At the ML-r2SCAN+rVV10 with HSE06 band edges level, sulfur at the tellurium position in Cu2CdGeTe2Se2 (Fmm2) (remark: further charges may be stable) shows a (-1/0) acceptor level above the valence band of 0.96 eV.
At the ML-DFT-HSE06 level, fluorine at the oxygen position in BaSi(PO4)2 (C2/m) (remark: further charges may be stable) shows a (-1/0) acceptor level above the valence band of 4.61 eV.
According to ML-DFT-HSE06, silicon on the sulfur site in NaGdSiS4 (P21) (remark: further charges may be stable) has a (-1/0) acceptor level above the valence band of 2.36 eV.
At the ML-DFT-HSE06 level, platinum at the tellurium position in BaGeTeO6 (P-6c2) (remark: further charges may be stable) shows a (-1/0) acceptor level above the valence band of 1.87 eV.